Rough figures, taken from calculations and perturbed at random

[approximate hybrid DFT (HSE06)] Ga2O3 (C2/m), Sb migration by the interstitial mechanism, β-phase, charge +5 (remark: r2SCAN's barrier changed by +0.42 eV from the smaller supercell to the larger, so it may not be converged in the cell's size; In r2SCAN a form with the displaced host atom further from the guest, or the host further rearranged, lies up to 0.7 eV below the lowest compact form; The r2SCAN search in 90 sites also met a path whose top is at only about 1.3 eV): migration barrier (along [0 0 1]) = 1.92 eV
[approximate DFT (r2SCAN)] 4H-silicon carbide (P6_3mc), nitrogen–vacancy pair moving on the carbon sublattice, 1- charge state: migration barrier (within the (0 0 1) plane) = 3.9 eV
[approximate DFT (r2SCAN)] hcp titanium (P6_3/mmc), carbon interstitial migration: migration barrier (within the (0 0 1) plane) = 1.98 eV
[approximate DFT (r2SCAN)] C (Fd-3m), He migration by the interstitial mechanism, diamond-cubic, charge 0: migration barrier (in all three dimensions) = 2.31 eV